Machine-learning estimates (not calculations)

With ML-r²SCAN, we obtain for NbCu2Zn (space group No. 123) an elastic constant (C11) of 214 GPa.

With ML-r²SCAN, we obtain for CaAl2Se4 (space group No. 62) an elastic constant (C11) of 78 GPa.

Calculations on CdHAsTeO6 (space group No. 4) with ML-r²SCAN yield an elastic constant (C11) of 127 GPa.

Calculations on LaCu5In (space group No. 166) with ML-r²SCAN yield an elastic constant (C11) of 150 GPa.